# Output of a DFT surrogate for known or invented materials (not calculations)

formula  space group  case  functional  result
triclinic CaYCuO3Cl  No. 2  -  ML-r2SCAN and HSE06  static dielectric constant 12.7
Tl3Pm2DyTe6  C2/m  Dy and Pm on each other's sites, charge: 0  ML-r2SCAN+rVV10  energy to exchange two nearby atoms -0.01 eV